Estimated by a model fitted to DFT

ML-estimated r2SCAN+rVV10 run on IrSi(011)/Rh(111) finished: work of separation per unit area = 3.9 J m⁻²
ML-estimated r2SCAN+rVV10 run on Pd16S7(110)/RbSmS2(10-14) (remark: this method failed a lab check: work of separation) finished: work of separation per unit area = 1.2 J m⁻²